Estimates, from a fitted model

For each compound: ML-estimated band gap [electronvolts]; ML-estimated Debye temperature Θ_D [K]
As3Cu13MoS16 1.4, 300
thallium rubidium sulfide (TlRbS) 1.9, 130
iridium ruthenium copper oxide (Ir0.1Ru10.9Cu5O30) 0.24, 490
Lu2Se3 2.4, 220
rubidium cerium cadmium telluride (RbCeCdTe3) (Cmcm) 1.8, 140
Ti4.2P1.8O11 2.4, 560
GeS0.6Se0.4 1.4, 240
indium zirconium nitride (In0.92Zr0.08N) 1.4, 390
GaSb0.08As0.92 1.2, 340
gallium indium selenide (Ga0.42In1.58Se3) 2.0, 190
AsAu2I 1.2, 120
lutetium vanadium iron oxide (LuVFeO5) (P-1) 1.2, 430
HTeTl (P21/m) 1.3, 110
CeSeF 2.1, 300
rubidium praseodymium oxide (RbPrO2) 4.4, 320
vanadium niobium copper selenide (V0.04Nb0.96Cu3Se4) 2.1, 240
cadmium scandium niobium oxide (Cd2ScNbO6) 3.6, 440
Li2Ga2GeSe6 (Cc) 2.6, 240
B0.09Ga0.91P 2.1, 450
Ga0.917Al0.083As0.06P0.94 2.2, 430
Br4Cu20IP3Se15 1.8, 210
magnesium tin oxide (Mg0.88Sn0.12O) 5.6, 730
B3HGeO7 (Pna21) 6.0, 590
MoO4Te (I41/a) 2.8, 270